Learned estimates of DFT results for known or invented materials:

Zn2Ga2Sn2GeN2O6 [Pmn21], (010) surface | ML-r2SCAN | surface energy 0.58 J/m²